tetragonal BiAu6Ba [P4/mmm]; ML-r2SCAN; reflectance (λ = 450 nm): 51 %
tetragonal Rb2AgO2Cl4 [I4/mmm]; ML-r²SCAN+rVV10; in-plane (ab) hole effective mass: 1.3 m_e
rhombohedral Sc2KS2 [R-3]; ML-r2SCAN; product of bulk resistivity and mean free path (ρ0λ) along the optimal axis: 31 ×10⁻¹⁶ Ω m²
cubic IrNaRb2F6 [Fm-3m]; ML-r²SCAN + spin-orbit coupling; spin-splitting parameter α of the valence band: 0.000 eV Å